Wherever a method is named below, the value is a machine-learned estimate of what it would give, not a calculation or measurement. Some random noise has been added.

For the interfacial work of separation of Ag(111) on ZrO$_{2}$(001) (tetragonal zirconia structure) with F at an areal density of 2.3 nm^-2 trapped beneath the film (remark: this method failed a lab check: a work of adhesion's change between two substrates), estimated r²SCAN+rVV10 yields 1.3 J/m2.
The entry for the TiC (rock salt)/Si(111) heterointerface hosting the Zr interstitial (remark: an idealized interface) records the estimated r²SCAN interface segregation energy (referenced to the dopant inside the semiconductor, negative if the best interface site attracts it) as -2.03 eV.
Using estimated r²SCAN, we find that the relaxed separation work (lower of the values for leaving the impurity on the film or on the substrate) for In(101) on Al-terminated AlB$_{2}$(0001) (aluminium diboride type) with 2.9 F atoms per square nanometre where the two meet (remark: not checked against measurements) is 0.5 J/m2.
Property: interstitial trapping energy (energy before capture minus energy after, neutral charge states throughout); system: B at an interstitial site bound to a monovacancy with four P substituted in its first shell in germanium; estimated HSE06 value: 2.67 eV.
